Surrogate-model predictions

At the surrogate r2SCAN+rVV10 level, VP(10-10)/BaAg2(112) shows a work of separation of 1.6 J/m².

At the surrogate r2SCAN+rVV10 level, P63/mmc Ti3Al(0001) on Pnma ScAlO3(110) (remark: this method failed a lab check: work of separation) shows a work of separation of 2.2 J/m².

At the surrogate r2SCAN+rVV10 level, Ir3Si(001)/ZrGe2(010) shows a work of separation of 5.3 J/m².

According to surrogate r2SCAN+rVV10, LaZn(110)/CuAlS2(101) (remark: this method failed a lab check: work of separation) has a work of separation of 1.6 J/m².

At the surrogate r2SCAN+rVV10 level, the GaN(10−10)/Rh(001) interface (remark: this method failed its lab check) shows a work of separation of 2.9 J/m².

At the surrogate r2SCAN+rVV10 level, PaN(111)/NiSi3P4(102) (remark: this method failed a lab check: work of separation) shows a work of separation of 2.8 J/m².

At the surrogate r2SCAN+rVV10 level, Pm-3m LaSn3(100) on Fd-3m TiW(100) [bcc (100)] shows a work of separation of 3.2 J/m².

At the surrogate r2SCAN+rVV10 level, P6/mmm SrPd5(10-10) on Pnma Cs2S(001) (remark: this method failed a lab check: work of separation) shows a work of separation of 1.1 J/m².

At the surrogate r2SCAN+rVV10 level, F-43m GaSb(100) on Fm-3m GeTe(110) shows a work of separation of 0.5 J/m².

According to surrogate r2SCAN+rVV10, Be(0001)/Pd16S7(110) has a work of separation of 3 J/m².

At the surrogate r2SCAN+rVV10 level, P63/mmc MnSb(10-10) on Im-3m Ta(110) shows a work of separation of 2.9 J/m².

At the surrogate r2SCAN+rVV10 level, HfS3(001)/ferroelectric orthorhombic ZrO2(110) shows a work of separation of 0.6 J/m².

At the surrogate r2SCAN+rVV10 level, Pt3Si(110)/Sc2O2S(0001) (remark: this method failed a lab check: work of separation) shows a work of separation of 1 J/m².

According to surrogate r2SCAN+rVV10, Mo5Ge3(100)/Ni3Si(100) has a work of separation of 3.8 J/m².

According to surrogate r2SCAN+rVV10, Im-3m Na(100) on Pm-3m ScAl3(111) has a work of separation of 0.9 J/m².

According to surrogate r2SCAN+rVV10, NbSe3(001)/InP(110) (remark: this method failed a lab check: work of separation) has a work of separation of 0.5 J/m².

According to surrogate r2SCAN+rVV10, Ta2Si(112)/Ba3V2O8(0001) (remark: this method failed a lab check: work of separation) has a work of separation of 1.1 J/m².

According to surrogate r2SCAN+rVV10, GaAs(110)/Mg2NF(001) has a work of separation of 0.5 J/m².

According to surrogate r2SCAN+rVV10, Pm-3m HfIr3(111) on Fddd RuGa2(010) (remark: this method failed a lab check: work of separation) has a work of separation of 4.1 J/m².

According to surrogate r2SCAN+rVV10, YBO3(100)/HoNiSb(110) has a work of separation of 1.7 J/m².

At the surrogate r2SCAN+rVV10 level, Al(110)/LaBi(100) shows a work of separation of 1 J/m².

According to surrogate r2SCAN+rVV10, V(110)/Hf(0001) has a work of separation of 4.4 J/m².

According to surrogate r2SCAN+rVV10, Rh(100)/AgYTe2(001) (remark: this method failed a lab check: work of separation) has a work of separation of 2.4 J/m².

According to surrogate r2SCAN+rVV10, Pd(110)/SrNb2O6(010) (remark: this method failed a lab check: work of separation) has a work of separation of 1.2 J/m².